Rough figures, taken from calculations and perturbed at random

monoclinic HfO₂, C dopant on an O site paired with the Li interstitial by approximate HSE -> E_bind ((C_O-Liᵢ)′ from C_O′′ + Liᵢ•, energy cost of separating the pair) 0.92 eV
wurtzite GaN (P63mc), As on N's site next to interstitial N by approximate HSE (remark: As_N–N_i(-1) is lower with its parts further apart) -> acceptor level (0/−1) above Ev 2.95 eV
indium gallium zinc oxide InGaZnO₄ (P2/m), Ga-on-Zn antisite paired with an In vacancy, an ordered alloy by approximate HSE (remark: Ga_Zn–v_In(+2) can rearrange into a lower defect; the host may rearrange around Ga_Zn–v_In(+2); a lower state of Ga_Zn–v_In(+2) may be missing; Ga_Zn–v_In can rearrange into a lower defect; the host may rearrange around v_In(0)) -> E_bind ((Ga_Zn-V_In)•• from Ga_Zn• + V_In× + h⁺, energy cost of separating the pair) 1.08 eV
4H-SiC (P63mc), B on C's site next to Ga on Si's site by approximate HSE -> E_bind ((B_C-Ga_Si)′ from B_C× + Ga_Si′, energy cost of separating the pair) -0.19 eV
β-Ga₂O₃, Ge dopant on a Ga site paired with interstitial O by approximate HSE -> E_bind ((Ge_Ga-Oᵢ)′ from Ge_Ga• + Oᵢ′′, energy cost of separating the pair) 1.95 eV
hafnium zirconium oxide HfZrO₄ (Pc), W dopant on a Hf site paired with a Zr vacancy, an ordered alloy by approximate HSE (remark: v_Zr can rearrange into a lower defect; a level of W_Hf–v_Zr may be missing) -> E_bind (EF = Ev + Eg/2, energy cost of separating the pair) 1.94 eV
α-Al2O3 (R-3c), Zr on Al's site next to Zr on Al's site by approximate HSE -> E_bind (neutral defects, energy cost of separating the pair) 1.76 eV
zinc blende GaAs, Sn dopant on a Ga site paired with an As vacancy by approximate HSE (remark: Sn_Ga–v_As can rearrange into a lower defect; v_As can rearrange into a lower defect) -> E_bind ((Sn_Ga-V_As)× from Sn_Ga• + V_As′, energy cost of separating the pair) 0.85 eV
diamond cubic Si, substitutional In atom paired with the Ni interstitial by approximate HSE -> E_bind ((In_Si-Niᵢ)′ from In_Si′ + Niᵢ×, energy cost of separating the pair) -0.07 eV
monoclinic ZrO2 (P21/c), N on O's site next to interstitial H by approximate HSE -> transition level (0/−2) above Ev 4.43 eV
h-BN (P63/mmc), Be on B's site next to Be on B's site by approximate HSE -> double acceptor level (−1/−2) above Ev 1.37 eV
quartz (SiO₂) (P3₂21), Ga dopant on a Si site paired with the H interstitial by approximate HSE -> E_bind (n-type limit, EF = Ec, energy cost of separating the pair) -1.08 eV
c-In₂O₃, C dopant on an O site paired with a F dopant on an O site by approximate HSE -> E_bind (neutral defects, energy cost of separating the pair) 0.52 eV